1. NaBr(110) [Fm-3m]/Rb2PtCl6(100) [Fm-3m] heterojunction: ML-r2SCAN+rVV10 with HSE06 band edges Ev(NaBr) - Ev(Rb2PtCl6) 0.07 eV
2. CsBr(100) [Pm-3m]/InGaO3(0001) [P63/mmc] heterojunction: ML-r2SCAN+rVV10 with HSE06 band edges Ev(CsBr) - Ev(InGaO3) 0.78 eV